Rough figures, taken from calculations and perturbed at random.

Based on approximate r2SCAN+rVV10, the W_sep for cubic ZrN(100) on a cubic La2O3(110) substrate (remark: this method failed a lab check: work of separation) is estimated at 2.0 J/m2.
At the approximate hybrid DFT (HSE06) level, the E_seg (from bulk Si) for Sn in place of Ge or Si at the interface of Ge on Si(001) (1.69×10¹⁴ per cm²) is about -0.05 eV.
Next is a BiTeI/BiTeCl van der Waals heterostructure, where approximate r2SCAN+rVV10 with HSE06 band edges puts the conduction band offset E_c(BiTeI) − E_c(BiTeCl) at about 0.47 eV.
Checked the approximate PBE0 binding energy E_b for (Zr_Al–V_Al)′′ formed from Zr_Al^{•} + V_Al′′′ (energy cost of separating the pair) for the complex formed by an aluminum-site vacancy and substitutional zirconium on the aluminum site (V_Al–Zr_Al) in wurtzite aluminium nitride (P63mc, #186) (remark: v_Al can rearrange into a lower defect) and got about 2.34 eV.
For the charge-state transition level (-2/-3) referenced to the VBM for the complex formed by a single vacancy and arsenic on a lattice site (V_Ge–As_Ge) in α-germanium, the approximate hybrid DFT (HSE06) value is 0.37 eV.
At the approximate hybrid DFT (HSE06) level, the migration barrier height along [0 0 1] for lithium diffusing interstitially in ZnO (zinc monoxide) (P63mc, #186, wurtzite, charge state +1) is about 0.7 eV.
For the orthorhombic BaTiO3(100)/cubic CaSe(100) heterojunction, the conduction band offset E_c(BaTiO3) − E_c(CaSe) at the approximate r2SCAN+rVV10 with HSE06 band edges level of theory is about -1.68 eV.
[approximate HSE06 with spin–orbit coupling] The valence band offset E_v(In0.75Al0.25As) − E_v(InAs0.4375P0.5625) for an InAlAs (75% In)/InAsP (56.25% P) heterostructure, (110) orientation, at the in-plane lattice constant of AlAs0.4375Sb0.5625 is 0.31 eV.
